Surrogate-model predictions

{"compound": "zirconium orthosilicate", "space_group": "I41/amd, No. 141", "system": "pair made of Zr-site Ba and a H interstitial", "method": "ML-predicted HSE06", "remark": "shallow levels aren't counted", "trap level E_t − E_v (+/−) [eV]": 1.2}
{"compound": "monoclinic hafnia", "space_group": "P21/c, No. 14", "system": "pair made of O-site F and a Fe interstitial", "method": "ML-HSE06", "remark": "shallow levels aren't counted", "trap level E_t − E_v (−/3−) [eV]": 5.69}